Surrogate-model predictions

AgAlTe2(101) deposited on CuNbO3(110) was studied in ML-predicted r²SCAN+rVV10, where its work of separation equals 0.95 J/m². Within ML-predicted r²SCAN+rVV10, HoRh(110) deposited on GaP(110) (remark: this method failed a lab check: work of separation) is found to have a work of separation of 2.2 J/m². Within ML-predicted r²SCAN+rVV10, Pt(100) deposited on PtSi(101) is found to have a work of separation of 3.96 J/m². Within ML-predicted r²SCAN+rVV10, Pt3Ge(101) deposited on Sm(0001) is found to have a work of separation of 3.9 J/m². Within ML-predicted r²SCAN+rVV10, NbB(001) deposited on VTc(110) is found to have a work of separation of 4.77 J/m². P4/mbm Mo3B2(100) on P63/mmc V2GaC(10-10) was studied in ML-predicted r²SCAN+rVV10, where its work of separation equals 3.27 J/m². CrO2(101) deposited on NiAl(110) was studied in ML-predicted r²SCAN+rVV10, where its work of separation equals 2.12 J/m². Within ML-predicted r²SCAN+rVV10, Im-3m Nb(100) on F-43m GaN(110) (remark: this method failed a lab check: work of separation) is found to have a work of separation of 2.9 J/m². Within ML-predicted r²SCAN+rVV10, Ba2BiSbO6(01-12) deposited on InAs(100) is found to have a work of separation of 1.02 J/m². Within ML-predicted r²SCAN+rVV10, I4/mmm ZrAl3(001) on Pm-3m PaIr3(100) is found to have a work of separation of 6.58 J/m². Within ML-predicted r²SCAN+rVV10, CoSi2(110) (fluorite type) covered by La(001) (remark: this method has passed no lab check, and failed one on pairs that react) is found to have a work of separation of 3.06 J/m². Sr2TiO4(001) deposited on BaO2(001) was studied in ML-predicted r²SCAN+rVV10, where its work of separation equals 1.18 J/m². AlGaN2(100) [wurtzite (11-20)] deposited on cubic CdSe(110) was studied in ML-predicted r²SCAN+rVV10, where its work of separation equals 0.69 J/m². Pm-3m RuAl(100) on Fm-3m Rh(100) was studied in ML-predicted r²SCAN+rVV10, where its work of separation equals 4.88 J/m². Within ML-predicted r²SCAN+rVV10, Ti(10-10) deposited on Rb2HgO2(101) (remark: this method failed a lab check: work of separation) is found to have a work of separation of 2.64 J/m². Within ML-predicted r²SCAN+rVV10, Zr3Ge(100) deposited on RuS2(100) (remark: this method failed a lab check: work of separation) is found to have a work of separation of 3.74 J/m². Within ML-predicted r²SCAN+rVV10, Cu2HgSiS4(010) deposited on MgI2(01-11) is found to have a work of separation of 0.3 J/m². Within ML-predicted r²SCAN+rVV10, MnAl(001) deposited on SnF3(100) (remark: this method failed a lab check: work of separation) is found to have a work of separation of 1.41 J/m². Within ML-predicted r²SCAN+rVV10, MgAg(110) deposited on NiMnSb(110) is found to have a work of separation of 1.95 J/m². Within ML-predicted r²SCAN+rVV10, RuO2(110) deposited on BaGeF6(01-12) (remark: this method failed a lab check: work of separation) is found to have a work of separation of 0.54 J/m². Ta(110) deposited on V3S(110) was studied in ML-predicted r²SCAN+rVV10, where its work of separation equals 4.06 J/m². Within ML-predicted r²SCAN+rVV10, Bi(0001) on La2SiO5(100) (X1 oxyorthosilicate structure) (remark: this method failed a lab check: a work of adhesion's change between two substrates) is found to have a work of separation of 0.43 J/m². Within ML-predicted r²SCAN+rVV10, Fm-3m Al(110) on Fm-3m Fe3Al(100) is found to have a work of separation of 3.82 J/m². Within ML-predicted r²SCAN+rVV10, YZn(100) deposited on Mo(110) is found to have a work of separation of 3.74 J/m².